Machine-learning estimates, not calculations

compound  functional  work of separation [J m⁻²]
Mn$_2$Au(001) [I4/mmm] on Zr(0001) [P6$_3$/mmc]  estimated r2SCAN+rVV10  3.51